Output of a DFT surrogate for materials that may not exist.

| compound | symmetry | system | method | remark | (-/0) CTL above the VBM [eV] |
|---|---|---|---|---|---|
| Ba10ZnIn2H4O16 | Fd-3m, no. 227 | antisite indium on the zinc sublattice (In_Zn) | ML-HSE06 hybrid DFT | further charges may be stable | 3.32 |
| C4H6N10 | P2_1/c, no. 14 | nitrogen vacancy (V_N) | ML-HSE06 hybrid DFT | further charges may be stable | 3.42 |
| CdZn(CO3)2 | R-3, no. 148 | oxygen vacancy (V_O) | ML-r2SCAN with HSE06 band edges | further charges may be stable | 4.59 |
| CsAsSe2 | Pbca, no. 61 | phosphorus dopant on a selenium site (P_Se) | ML-HSE06 hybrid DFT | further charges may be stable | 0.88 |
| Mg2ZnO3 | Cmc2_1, no. 36 | oxygen self-interstitial (O_i) | ML-HSE06 hybrid DFT | further charges may be stable | 3.03 |
| Bi14CrO24 | P1, no. 1 | oxygen self-interstitial (O_i) | ML-HSE06 hybrid DFT | further charges may be stable | 1.08 |
| La2O3 | P-3m1, no. 164 | indium dopant on an oxygen site (In_O) | ML-r2SCAN meta-GGA | further charges may be stable | 3.43 |
| BaSi27Ag2PoSe10 | I222, no. 23 | polonium vacancy (V_Po) | ML-r2SCAN+rVV10 with HSE06 band edges | further charges may be stable | 0.64 |